Surrogate-model predictions for possibly hypothetical materials (not simulated directly).

At the ML-HSE06 level, the (122) surface plane of chromium orthoniobate (P-1, No. 2) (from the bulk band edges) shows an ionization potential (IP) of 7.61 eV.